* amorphous In26Si27Se47: ML-r²SCAN+rVV10 (remark: a learned potential made the glass) Young modulus 33 GPa
* Co54Ti25Y21 glass: ML-r2SCAN (remark: a learned potential made the glass; the modulus is about 15% above a fully relaxed glass's) Young modulus 83 GPa
* amorphous 72HfO2-22.2CaO-5.8Ta2O5 (mol%): ML-r²SCAN+rVV10 (remark: a learned potential made the glass) Young modulus 124 GPa
* amorphous Ti54C31H15 (ρ = 1.820 g/cm³): ML-r²SCAN+rVV10 (remark: a learned potential made the glass) Young modulus 141 GPa